amorphous 88Bi₂O₃-12Al₂O₃ (mol%) was studied in ML-r2SCAN+rVV10 (remark: a learned potential made the glass), where its energy of formation from the elements equals -1.5 eV atom⁻¹.